ML-r2SCAN+U gives NaNiZr2F11 [No. 12] a distance to the next conduction band of its spin of 0.01 eV.

ML-r2SCAN meta-GGA gives Sc5Al4Ga [No. 123] a Debye temperature of 423 K.

ML-r2SCAN meta-GGA gives Sc3PdAuIn3 [No. 174] a width of hyperbolic range of 0.000 eV.

ML-r2SCAN meta-GGA gives In7Ga7AgRh [C2/m] a rms Fermi velocity of 8.0 ×10⁵ m/s.

ML-r2SCAN+rVV10 with HSE06 band edges gives tetragonal Sn(101)/hexagonal Li3P(0001), coincidence cell 2 (remark: this method failed a lab check) a hole barrier of 0.99 eV.

ML-HSE06 hybrid DFT predicts that Li2Al2ZnCd3S8 [I-4] has a reflectance below the gap of 0.129.

ML-r2SCAN meta-GGA gives Mg8Ir2Cu [No. 12] a log moment slope with log volume of 1.51.

ML-HSE06 + spin-orbit coupling predicts that the InGaAs (In fraction 0.5)/In0.6875Al0.3125As0.625P0.375 heterojunction, coherently strained to (001)-oriented InAs has a predicted second layer's gap of 0.97 eV.

ML-r2SCAN meta-GGA predicts that TaNb4V [No. 164] has a spin polarisation at Fermi level of -3 %.

ML-r2SCAN meta-GGA predicts that Zr8MnRe3W12 [P4332] has a states at the Fermi level of 0.568 per eV per atom.

ML-r2SCAN+rVV10 predicts that tetragonal CrO2(100) on tetragonal Nb3B2(100) has a contact potential of 2.55 eV.

ML-r2SCAN + spin-orbit coupling predicts that K2Cu2Hf3Se8 [No. 12] has a valence spin splitting of 0.00 meV.